Calculated results with some random noise added

Compound	System	Functional	Remark	Result
4H-SiC	nearest-neighbor pair of Mg substituting for Si and a B atom occupying a C site	approximate HSE06	B_C–Mg_Si can rearrange into a lower defect	pair binding energy (B_C(-1) + Mg_Si(-2) → B_C–Mg_Si(-3)) -1.89 eV
wurtzite AlN	Li occupying one Al site directly beside substitutional Li on the Al site	approximate HSE06	Li_Al–Li_Al can rearrange into a lower defect	binding energy (positive if they attract) (Li_Al(-2) + Li_Al(-1) → Li_Al–Li_Al(-3)) 0.01 eV
hafnon, HfSiO4	nearest-neighbor pair of nitrogen on the oxygen site and boron at a silicon site	approximate HSE06	B_Si–N_O(+1) has rearranged away from the named sites	reaction energy gain for B_Si(0) + N_O(+1) → B_Si–N_O(+1) 3.26 eV
bulk 2H-WS2	substitutional Mo on the W sublattice next to O on the S site	approximate HSE06	-	reaction energy gain for Mo_W(0) + O_S(0) → Mo_W–O_S(0) 0.2 eV